None of the values below was calculated or measured; each is a machine-learned estimate of what the named method would yield. Some random noise has been added.

According to ML-predicted r²SCAN, the interface segregation energy (referenced to the dopant inside the semiconductor, negative if the best interface site attracts it) for an extra Ti atom between lattice sites at the Si (110) face beneath a layer of Pt2Sn3 (remark: an idealized interface) equals -1.6 eV.
This section concerns the TaV2/Si (110) heterointerface hosting the Al interstitial (remark: an idealized interface), whose bulk-to-interface transfer energy (dopant energy at the best interface site minus that in the semiconductor) in ML-predicted r²SCAN is about -2.9 eV.
Next is the Ba (110)/Zr-terminated aluminium diboride-structured ZrB2 (0001) stack with an amount of O equivalent to 1.33 ML between the layers (remark: not checked against measurements), where ML-predicted r²SCAN puts the film-substrate work of separation (including relaxation, with the impurity remaining on the surface where it is more stable) at about 1.4 J/m2.
When the complex formed by Zn substituting for Sn and Ru substituting for Sn in cassiterite (SnO2) is treated with ML-predicted HSE06, the binding energy Eb (energy cost of separating the pair) for neutral pair from neutral constituents is 1.33 eV.
Next is ruthenium in an interstitial position neighboring titanium in an interstitial position in gallium(III) antimonide-I, where ML-predicted HSE06 puts the E_bind (neutral pair from neutral constituents, positive means attraction) at about 1.7 eV.
Our ML-predicted HSE06 estimate of the complex binding energy for neutral pair from neutral constituents (positive if bound) for Mn on Ge's site next to interstitial C in zinc-blende SiGe (F-43m, an ordered alloy) is about 2.8 eV.
System: an interstitial C atom at the plane of contact between Zr2Si and SiGe (001) (remark: an idealized interface); functional: ML-predicted r²SCAN; interface segregation energy (lowest-energy interface site minus semiconductor bulk site): -3.3 eV.
If you need the binding energy (positive if they attract) (between neutral defects) for an aluminum vacancy next to vanadium in an interstitial position in aluminum arsenide (AlAs), ML-predicted HSE06 gives 4.64 eV.
Turning to a vacant site bordered by two B in substitutional positions in diamond-cubic Ge with a single Co interstitial attached (remark: all defects neutral), the ML-predicted HSE06 interstitial-to-cluster binding energy amounts to about 3.7 eV.
In the case of the S interstitial located at the SiGe (001)/Sr5Si3 (relaxed from COD 8101453) boundary (remark: an idealized interface), the interfacial segregation energy from ML-predicted r²SCAN is -5.9 eV.
